Neural-network predictions for real and hypothetical materials (not simulated directly).

ML-r2SCAN predicts that BaAu4Si2 [No. 65] has a minimum plasma frequency of 5.1 eV. ML-r2SCAN predicts that Na2ScCrS4 [No. 10] has an estimated Eg (direct) of 1.7 eV. ML-r2SCAN gives AuSeS [No. 29] a minimum plasma frequency of 1.6 eV. ML-r2SCAN gives AgSb2 [No. 61] a net spin moment of 0.00 μ_B/atom. ML-r2SCAN and HSE06 gives K2Te4O9 [No. 14] a total infrared intensity of 11190 km/mol. ML-PBEsol predicts that Nb8V6In3Mo11 [No. 6] has a volume per atom of 16 Å3/atom. ML-r2SCAN gives Rh3ReTe [No. 2] an ε1 at 633 nm of 4. ML-r2SCAN+rVV10 predicts that Hf2N5 [No. 51] has a density of 8.6 g/cm3. ML-r2SCAN+rVV10 shifted to the HSE06 gap gives C14H18Cl2O2 [C2] a double refraction for 589 nm light of 0.20. ML-r2SCAN+U predicts that SmMnMo2O8 [P1] has a Debye characteristic temperature of 349 K. ML-r2SCAN predicts that Ir3Mg2 [P4/mmm] has an elastic stiffness constant C33 of 200 GPa. ML-r2SCAN gives Ba2Ni3CuAl4 [No. 115] an Im ε_inter at ħω = 1 eV of 31.